Machine-learning estimates, not calculations

GdGaO3(100) on top of GaO2H(100) | ML-estimated r²SCAN+rVV10 | work of separation 1.4 J/m²
C2/m Nb2Se(001) on Fm-3m Co2FeAl(111) | ML-estimated r²SCAN+rVV10 | work of separation 2.29 J/m²
ThSe(100) on top of Ir2P(110) | ML-estimated r²SCAN+rVV10 | work of separation 2.82 J/m²
Zr(0001) on top of SrTl(111) | ML-estimated r²SCAN+rVV10 | work of separation 2.17 J/m²
Nb5Se4(100) on top of PtSn(10-10) | ML-estimated r²SCAN+rVV10 | work of separation 0.55 J/m²
Fe(110) on top of HfIr3(100) | ML-estimated r²SCAN+rVV10 | work of separation 5.07 J/m²
Pm-3m NdZn(100) on P6/mmm HfB2(11-20) | ML-estimated r²SCAN+rVV10 | work of separation 3.67 J/m²
Ni3Ge(100) on top of cubic ZrO2(110) | ML-estimated r²SCAN+rVV10 (remark: this method failed a lab check: work of separation) | work of separation 1.94 J/m²
Sn(110) on top of AgInSe2(110) | ML-estimated r²SCAN+rVV10 (remark: this method failed a lab check: work of separation) | work of separation 0.62 J/m²
Pnma Pd3B(110) on Fm-3m KBr(110) | ML-estimated r²SCAN+rVV10 (remark: this method failed a lab check: work of separation) | work of separation 0.61 J/m²
MoGe2(100) on top of NbAs(001) | ML-estimated r²SCAN+rVV10 | work of separation 3.92 J/m²
CdSnAs2(101) on top of InGaSb2(100) [zincblende (110)] | ML-estimated r²SCAN+rVV10 | work of separation 0.76 J/m²
Ca4P2O(001) on top of SrAgP(10-12) | ML-estimated r²SCAN+rVV10 | work of separation 1.04 J/m²
CuTe(001) on top of NdSF(001) | ML-estimated r²SCAN+rVV10 (remark: this method failed a lab check: work of separation) | work of separation 0.3 J/m²
Ru5Si3(010) on top of Pd7Se4(100) | ML-estimated r²SCAN+rVV10 | work of separation 2.9 J/m²
Mn2Au(001) on top of AlNbO4(20-1) | ML-estimated r²SCAN+rVV10 (remark: this method failed a lab check: work of separation) | work of separation 1.15 J/m²
LiZn(100) on top of CrSi2(10-10) | ML-estimated r²SCAN+rVV10 (remark: this method failed a lab check: work of separation) | work of separation 2.7 J/m²
Hf(10-11) on top of TiW(110) [bcc (110)] | ML-estimated r²SCAN+rVV10 | work of separation 4.06 J/m²
Fm-3m Rh(100) on Fm-3m NaCl(100) | ML-estimated r²SCAN+rVV10 (remark: this method failed a lab check: work of separation) | work of separation 0.63 J/m²
Ce(001) on WSi2(110) (molybdenum disilicide structure) | ML-estimated r²SCAN+rVV10 (remark: this method has passed no lab check, and failed one on pairs that react) | work of separation 3.08 J/m²
RuAl2(111) on top of InSb(100) | ML-estimated r²SCAN+rVV10 | work of separation 1.4 J/m²
Li(100) on top of SrCuAs(10-12) | ML-estimated r²SCAN+rVV10 (remark: this method failed a lab check: work of separation) | work of separation 1.08 J/m²
Pm(0001) on top of Co2Al9(101) | ML-estimated r²SCAN+rVV10 | work of separation 3.01 J/m²
Ta(110) on top of InP(110) | ML-estimated r²SCAN+rVV10 (remark: this method failed a lab check: work of separation) | work of separation 2.91 J/m²
KTaO3(110) on top of cubic ZnS(110) | ML-estimated r²SCAN+rVV10 | work of separation 0.89 J/m²
K3OI(100) on top of BaZrO3(100) | ML-estimated r²SCAN+rVV10 | work of separation 1.82 J/m²
ZnGa2O4(111) on top of Ag2SeO4(001) | ML-estimated r²SCAN+rVV10 | work of separation 1.46 J/m²
Pm-3m YMg(110) on P-3m1 SrMg2As2(0001) | ML-estimated r²SCAN+rVV10 (remark: this method failed a lab check: work of separation) | work of separation 1.18 J/m²
Li2S(110) on top of RbNdS2(0001) | ML-estimated r²SCAN+rVV10 | work of separation 0.19 J/m²
PaAs(100) on top of ScPt3(111) | ML-estimated r²SCAN+rVV10 | work of separation 3.16 J/m²
TaIr3(100) on top of Ag3Sn(001) | ML-estimated r²SCAN+rVV10 | work of separation 3.2 J/m²
Fd-3m LiGa(111) on P4/mmm TaRu(101) | ML-estimated r²SCAN+rVV10 | work of separation 2.3 J/m²